Machine-learning estimates, not calculations

1. Y2O3 (space group Ia-3), Nb on the Y site paired with a Y vacancy in the -1 charge state, bixbyite: ML-r2SCAN energy barrier for diffusion (excluding formation) 3.35 eV
2. CoSi2 (space group Fm-3m), As substituting Co and migrating via a Co vacancy, fluorite-type: estimated r2SCAN rate-limiting migration barrier 2.86 eV
3. SiC, interstitially diffusing As in charge state -1, 4H: ML-r2SCAN migration barrier 1.69 eV
4. zinc-blende ZnTe, interstitial Fe in the 0 charge state: ML-estimated r2SCAN activation energy for migration 0.53 eV
5. SiO2, interstitial Pt atom in charge state +1, α-quartz: surrogate HSE06 long-range migration barrier 0.57 eV
6. LaAlO3, Ca interstitial [+2], rhombohedral: estimated HSE06 migration barrier 1.34 eV
7. rutile TiO2, 0 state of Fe_Ti with a neighbouring V_Ti: ML-predicted HSE06 activation energy for migration 1.91 eV
8. Y3Al5O12, interstitial Ge atom in charge state +2, garnet: ML-estimated HSE06 migration barrier 0.92 eV
9. zinc-blende GaP, C_P–V_P complex with charge +2: ML-estimated r2SCAN migration barrier 2.43 eV
10. ZnS (space group F-43m), interstitial Co diffusion, zinc-blende, charge +2: ML-estimated r2SCAN diffusion barrier 0.52 eV
11. zinc-blende InP, interstitial Pd atom, q = +2: ML-r2SCAN migration enthalpy 0.84 eV
12. litharge-type SnO, Ti interstitial [+4]: ML-estimated r2SCAN energy barrier for diffusion (excluding formation) 1.1 eV
13. CaF2, interstitially diffusing As with charge -1, fluorite-type: ML-estimated r2SCAN migration barrier 0.62 eV
14. La2O3 (space group P-3m1), Cu interstitial carrying total charge -1, hexagonal: ML-predicted r2SCAN hopping barrier for long-range diffusion 0.96 eV
15. AlAs, diffusing C interstitials [-1], zinc-blende: surrogate r2SCAN activation energy for migration 0.94 eV
16. MoS2 (space group P63/mmc), +1 state of Ni atom at an interstitial site, bulk 2H: ML-estimated r2SCAN migration energy 0.74 eV
17. Sc2O3, +3 state of the Mn interstitial, bixbyite: ML-r2SCAN migration barrier 1.26 eV
18. HfO2 (space group Pca21), interstitially diffusing Ru, q = +2, polar orthorhombic: surrogate r2SCAN migration energy 3.28 eV
19. tetragonal ZrO2, Zn interstitial carrying total charge +2: estimated r2SCAN diffusion barrier 1.71 eV
20. cuprite Cu2O, interstitial Si atom in charge state +4: surrogate HSE06 migration barrier 1.1 eV
21. In2O3, mobile interstitial Pd with charge 0, bixbyite: estimated r2SCAN rate-limiting migration barrier 0.83 eV
22. wurtzite ZnO, K_Zn bound to a nearest-neighbour Zn vacancy carrying total charge -3: ML-HSE06 migration energy 1.56 eV
23. Pt (space group Fm-3m), Ba(Pt) diffusing via V(Pt), fcc: ML-r2SCAN rate-limiting migration barrier 2.02 eV
24. θ-Al2O3, Mn atom at an interstitial site carrying total charge +3: ML-predicted r2SCAN long-range migration barrier 0.9 eV